Machine-learning estimates, not calculations

{"formula": "Pm-3m LiTl(100) on Fm-3m LaTe(100)", "xc": "ML-predicted r2SCAN+rVV10", "work of separation [J/m²]": 0.9}
{"formula": "NaCl(001)/Co(0001) interface", "xc": "ML-predicted r2SCAN+rVV10", "remark": "this method failed a lab check: a work of adhesion's change between two substrates", "work of separation [J/m²]": 0.49}
{"formula": "cubic Sc3InN(100)/cubic ZnS(110) interface", "xc": "ML-predicted r2SCAN+rVV10", "remark": "this method failed a lab check: work of separation", "work of separation [J/m²]": 1.53}
{"formula": "P42/mnm Ti2N(111) on I4/mmm In(101)", "xc": "ML-predicted r2SCAN+rVV10", "work of separation [J/m²]": 2.44}
{"formula": "C15 HfMo2(111)/tetragonal Sr2ZnN2(001) interface", "xc": "ML-predicted r2SCAN+rVV10", "remark": "this method failed a lab check: work of separation", "work of separation [J/m²]": 2.23}
{"formula": "NaTaO3(001)/Ga(010) interface", "xc": "ML-predicted r2SCAN+rVV10", "remark": "this method failed a lab check: a work of adhesion's change between two substrates", "work of separation [J/m²]": 0.77}
{"formula": "tetragonal FePt(001)/D022 NbGa3(001) interface", "xc": "ML-predicted r2SCAN+rVV10", "work of separation [J/m²]": 5.11}
{"formula": "tetragonal CuGaSe2(110)/monoclinic PbTi3O7(100) interface", "xc": "ML-predicted r2SCAN+rVV10", "work of separation [J/m²]": 0.66}
{"formula": "β-Ta2N(0001)/bcc Mo(111) interface", "xc": "ML-predicted r2SCAN+rVV10", "work of separation [J/m²]": 5.08}
{"formula": "tetragonal PbTiO3(100)/rhombohedral Ag3AsSe3(11-20) interface", "xc": "ML-predicted r2SCAN+rVV10", "work of separation [J/m²]": 0.5}
{"formula": "P-62m TaN(10-11) on P63/mcm Nb5N6(10-10)", "xc": "ML-predicted r2SCAN+rVV10", "work of separation [J/m²]": 3.66}
{"formula": "hexagonal TaB2(0001)/cubic CuBr(111)A interface", "xc": "ML-predicted r2SCAN+rVV10", "remark": "this method failed a lab check: work of separation", "work of separation [J/m²]": 1.58}